Estimates for ideal, clean interfaces

Calculations on TiN(001) in contact with MgSiN2(100) (β-NaFeO2 type) with ML-estimated r²SCAN+rVV10 (remark: this method failed its lab check) yield an interfacial cleavage energy of 1.47 J m-2.
Calculations on CuPd(110) in contact with MgGa2O4(001) (spinel type) with ML-estimated r²SCAN+rVV10 (remark: this method failed a lab check: a work of adhesion's change between two substrates) yield an interfacial cleavage energy of 1.03 J m-2.
With ML-estimated r²SCAN+rVV10, we obtain for the B1 HoAs(100)/hexagonal PtSn(10-10) interface a work of separation (WoS) of 1.25 J m-2.
Calculations on the cubic BaMoO3(111)/orthorhombic LaRhO3(110) interface with ML-estimated r²SCAN+rVV10 (remark: this method failed a lab check: work of separation) yield a work of separation (WoS) of 3.97 J m-2.
Calculations on La(111) in contact with LaPO4(001) (monazite type) with ML-estimated r²SCAN+rVV10 (remark: this method failed a lab check: a work of adhesion's change between two substrates) yield an interfacial cleavage energy of 1.14 J m-2.
With ML-estimated r²SCAN+rVV10, we obtain for the CsCl-type PrMg(100)/chalcopyrite CuInTe2(103) interface (remark: this method failed a lab check: work of separation) a work of separation (WoS) of 2.08 J m-2.
With ML-estimated r²SCAN+rVV10, we obtain for the tetragonal PdHg(101)/TiSi2(111) (Fddd) interface a work of separation (WoS) of 2.08 J m-2.
Calculations on the tetragonal CdGeAs2(110)/monoclinic HgCdO2(100) interface with ML-estimated r²SCAN+rVV10 yield a work of separation (WoS) of 0.92 J m-2.
Calculations on the hexagonal Pm(0001)/tetragonal Zr2Ni(101) interface with ML-estimated r²SCAN+rVV10 yield a work of separation (WoS) of 2.79 J m-2.
With ML-estimated r²SCAN+rVV10, we obtain for the cubic AlAs(110)/orthorhombic HfGeTe4(010) interface a work of separation (WoS) of 0.35 J m-2.
With ML-estimated r²SCAN+rVV10, we obtain for the hexagonal Mo2GaC(0001)/cubic ZnSe(111)B interface (remark: this method failed a lab check: work of separation) a work of separation (WoS) of 2.68 J m-2.
With ML-estimated r²SCAN+rVV10, we obtain for the body-centered cubic Mo(100)/rhombohedral AgInO2(01-12) interface (remark: this method failed a lab check: work of separation) a work of separation (WoS) of 2.68 J m-2.
With ML-estimated r²SCAN+rVV10, we obtain for the TaN(10-10) (P-6m2)/orthorhombic VB(010) interface a work of separation (WoS) of 5.15 J m-2.
With ML-estimated r²SCAN+rVV10, we obtain for the hexagonal Pt2Ge(10-11)/cubic PtAl(100) interface a work of separation (WoS) of 2.83 J m-2.
With ML-estimated r²SCAN+rVV10, we obtain for the 413 MAX phase AlTi4N3(0001)/hexagonal SrPd5(10-10) interface a work of separation (WoS) of 5 J m-2.
Calculations on the CuAu-type NbIr(101)/cubic InP(111)A interface with ML-estimated r²SCAN+rVV10 (remark: this method failed a lab check: work of separation) yield a work of separation (WoS) of 2.5 J m-2.
Calculations on Ti(0001) on CoSi(001) (FeSi structure) with ML-estimated r²SCAN+rVV10 (remark: this method has passed no lab check, and failed one on pairs that react) yield an interfacial cleavage energy of 4.62 J m-2.
With ML-estimated r²SCAN+rVV10, we obtain for the cubic LuMg(111)/hexagonal Tc(10-10) interface a work of separation (WoS) of 3.98 J m-2.
With ML-estimated r²SCAN+rVV10, we obtain for P-6m2 TaN(10-10) on Fd-3m CoAl2O4(100) (remark: this method failed a lab check: work of separation) a work of separation (WoS) of 1.77 J m-2.
With ML-estimated r²SCAN+rVV10, we obtain for the monoclinic MoO2(10-1)/rhombohedral As(0001) interface a work of separation (WoS) of 0.45 J m-2.
With ML-estimated r²SCAN+rVV10, we obtain for Cmcm ZrTe5(021) on I-4 Ti3Ge(101) a work of separation (WoS) of 2.08 J m-2.
With ML-estimated r²SCAN+rVV10, we obtain for the cubic RhSi(100)/cubic BP(100) interface (remark: this method failed a lab check: work of separation) a work of separation (WoS) of 3.34 J m-2.
With ML-estimated r²SCAN+rVV10, we obtain for the TiAl3-type NbGa3(001)/body-centered cubic W(111) interface a work of separation (WoS) of 4.35 J m-2.
Calculations on the delafossite PtCoO2(0001)/cubic HfRu(100) interface with ML-estimated r²SCAN+rVV10 yield a work of separation (WoS) of 7.06 J m-2.
With ML-estimated r²SCAN+rVV10, we obtain for the orthorhombic Rb2ZnCl4(010)/monoclinic ScNbO4(110) interface a work of separation (WoS) of 0.5 J m-2.
Calculations on the rhombohedral Ni3C(10-14)/orthorhombic BaPd(010) interface with ML-estimated r²SCAN+rVV10 yield a work of separation (WoS) of 2.01 J m-2.
Calculations on the hexagonal LaCu2(0001)/orthorhombic GeSe(001) interface with ML-estimated r²SCAN+rVV10 (remark: this method failed a lab check: work of separation) yield a work of separation (WoS) of 1.8 J m-2.
Calculations on the full-Heusler Co2MnSn(100)/face-centered cubic Al(100) interface with ML-estimated r²SCAN+rVV10 yield a work of separation (WoS) of 4.36 J m-2.
With ML-estimated r²SCAN+rVV10, we obtain for the orthorhombic Pd7Se4(110)/hexagonal Nb2GaC(0001) interface a work of separation (WoS) of 4.19 J m-2.
Calculations on the hexagonal WS2(0001)/trigonal Mg3Sb2(0001) interface with ML-estimated r²SCAN+rVV10 yield a work of separation (WoS) of 0.48 J m-2.
Calculations on the hexagonal MoS2(0001)/rhombohedral Y6WO12(11-20) interface with ML-estimated r²SCAN+rVV10 yield a work of separation (WoS) of 0.44 J m-2.
Calculations on the tetragonal MoSi2(101)/cubic YH2(111) interface with ML-estimated r²SCAN+rVV10 yield a work of separation (WoS) of 2.1 J m-2.